Estimates, from a fitted model

# ML-estimated Debye θ [kelvin]; ML-estimated formation energy [eV per atom]; ML-estimated T_m [K]; ML-estimated maximum zone-centre phonon frequency [cm⁻¹]
TiPIr is 404 -1.10 2100 420
cubic HoMo2 (Fm-3m) is 268 -0.01 2083 290
Li2Cu3B is 319 -0.05 977 700
NaAs3H2S9 is 214 -0.27 516 1100
Ba0.67Sr0.33Pb3 is 128 -0.45 987 130
I16Pd7Ti6 is 132 -0.75 926 280
ScS4 is 286 -1.19 945 530
Al2Co is 578 -0.40 1435 400
Sn2NiO (Fm-3m) is 259 -0.77 1105 370
PrCuPt2 is 229 -0.75 1642 200
LaMn3Si2Pd11 is 294 -0.61 1505 300
CNi2O2Y is 437 -1.53 1629 1000
YB4Ir4 is 314 -0.54 2055 750
ZrZn2Ga is 394 -0.50 1434 230
PB2W5 is 405 -0.27 2614 600
Ge0.25Zr0.75As1.58Se0.39 is 336 -0.86 1517 270
HoNiAl4 is 428 -0.56 1430 360
BiCuPO is 199 -0.63 939 610
YbMn2 is 260 -0.10 1282 240
GaAgTeS is 205 -0.46 1053 340
SiPtO is 399 -1.48 1603 720